- amorphous Ge38Te40S22: ML-r2SCAN+rVV10 (remark: a learned potential made the glass) elastic modulus (E) 23.4 GPa
- C15H18O5S2 (Cc): ML-r2SCAN+rVV10 shear modulus of elasticity 5.3 GPa